{"compound": "Rh4AlNi3Ca2", "space_group": "#119", "method": "ML-DFT-r2SCAN", "plasma frequency [eV]": 3.17}
{"compound": "LaInO3/SrHfO3 interface grown on PbZrO3(001)", "method": "an ML model of a dielectric-dependent hybrid + spin-orbit coupling", "remark": "this method failed a lab check", "electron barrier from the first layer into the second [eV]": 0.96}
{"compound": "monolayer WS2 on Ru(0001)", "method": "ML-r2SCAN+rVV10 with HSE06 band edges", "remark": "this method failed a lab check", "electron barrier [eV]": 0.78}
{"compound": "Sn5Ru8Ta3", "space_group": "#65", "system": "(131) facet", "method": "an ML model of the study of adsorption in HSE06+D4 (starting from r2SCAN's structures)", "adsorption energy of N by HSE06+D4 [eV]": -1.02}
{"compound": "MgCuAg2Ba2F14", "space_group": "#2", "method": "ML-r2SCAN+U", "bulk modulus [GPa]": 54}
{"compound": "Ni5Mn5Li3Ge5", "space_group": "#59", "system": "(001) facet", "method": "ML-DFT-r2SCAN", "adsorption energy of S by r2SCAN [eV]": -2.19}
{"compound": "NbSeS bilayer", "method": "ML-r2SCAN+rVV10", "remark": "this method failed a lab check", "work of separation [J/m²]": 0.370}
{"compound": "La4Rh3 on AlN(000-1)", "method": "ML-r2SCAN with HSE06 band edges", "remark": "this method failed a lab check", "electron barrier [eV]": 2.76}